# Neural-network predictions for known or invented materials (not simulated directly)

Task: estimate the ML-r2SCAN+rVV10 result for monoclinic C4H10N4Se6 [P21/c].
Answer: hole effective mass 2.3 m0